None of the values below was calculated or measured; each is a machine-learned estimate of what the named method would yield. Some random noise has been added.

Checked the ML-predicted r2SCAN meta-GGA solute segregation energy (energy with the dopant at its preferred interface site less that with it in the semiconductor) for a single Ru interstitial at an interface site in the La/Si(100) stack (remark: an idealized interface) and got -2.3 eV.
The ML-predicted r2SCAN meta-GGA segregation energy (negative when the best interface site is more stable than a site inside the semiconductor) for the a-B$_{0.9}$Hf$_{0.1}$O$_{1.55}$/Si(100) heterointerface hosting an extra vanadium atom between lattice sites (remark: an idealized interface; a learned potential made the glass) is 0.3 eV.
When an extra Na atom between lattice sites located at the Ge(100)/Li boundary (remark: an idealized interface) is treated with ML-predicted r2SCAN meta-GGA, the segregation energy (energy change on moving the dopant from inside the semiconductor to its most stable interface site) is 0.17 eV.
Estimated binding energy (positive if they attract) (between neutral defects) for the complex formed by F in an interstitial position and Cl in an interstitial position in anatase titania (I41/amd) (ML-predicted HSE06 hybrid DFT): about 0.63 eV.
For the bulk-to-interface transfer energy (dopant energy at the best interface site minus that in the semiconductor) for an interstitial Cr atom at an interface site in the HfGe$_2$/Si(100) stack (remark: an idealized interface), the ML-predicted r2SCAN meta-GGA value is -1.78 eV.
The table lists the ML-predicted r2SCAN meta-GGA work of adhesion (energy per area to part the interface into relaxed surfaces, leaving the impurity where the energy is lower) for TiAl(101) in contact with polar orthorhombic hafnia-type HfO$_2$(110) across an interface containing Mn at 8.2 atoms per nm² (remark: not checked against measurements) as about 1.92 J/m2.
Checked the ML-predicted r2SCAN meta-GGA work of separation (relaxed, with the impurity staying on whichever surface gives the lower energy) for a film of Ru(0001) on Zr-terminated CaZrO$_3$(010) with an amount of O equivalent to 0.20 ML at the interface (remark: not checked against measurements) and got 1.1 J/m2.
What does ML-predicted HSE06 hybrid DFT give for the binding energy (positive if they attract) (between neutral defects) of the scandium–cobalt complex (Sc_N–Co_Si) in disilicon dinitride oxide (Si2N2O) (No. 36)? 4.9 eV.
Checked the ML-predicted HSE06 hybrid DFT binding energy Eb (neutral defects, energy released on pairing) for a niobium-for-silicon substitution adjacent to a vacancy on the germanium sublattice in zincblende SiGe (#216, ordered alloy) and got 2.8 eV.
The ML-predicted HSE06 hybrid DFT prediction for the Eb (neutral defects, positive means attraction) of a beryllium-for-indium substitution neighboring a silicon-for-oxygen substitution in cubic In2O3 is 4.19 eV.
Going by ML-predicted r2SCAN meta-GGA, the best-site segregation energy (interface minus semiconductor interior) for Ta on Ge(111) with Ga on a host lattice site at the interface (remark: an idealized interface) should be 0.02 eV.
For a Sr–Ni defect pair (Sr$_{Ge}$–Ni$_{i}$) in zinc blende SiGe (atomically ordered alloy), ML-predicted HSE06 hybrid DFT gives the binding energy E$_b$ for neutral defects (positive if bound) as about 2.3 eV.
ML-predicted r2SCAN meta-GGA puts the work of separation for Be(0001) deposited over B impurities at 9.8e14 cm⁻² on MgF$_2$(101) (remark: not checked against measurements) at 0.2 J/m2.
Density functional theory with ML-predicted HSE06 hybrid DFT puts the Eb (neutral pair from neutral constituents, energy cost of separating the pair) for the Nb_Ga-V_Sb associate in zinc-blende gallium antimonide (F-43m) at 1.7 eV.
Method: ML-predicted r2SCAN+rVV10; property: relaxed interfacial work of separation; structure: the Ag(111)/tetragonal zirconia-type ZrO$_2$(001) junction incorporating 0.39 ML of O (remark: this method failed a lab check: a work of adhesion's change between two substrates); value: about 1.3 J/m2.
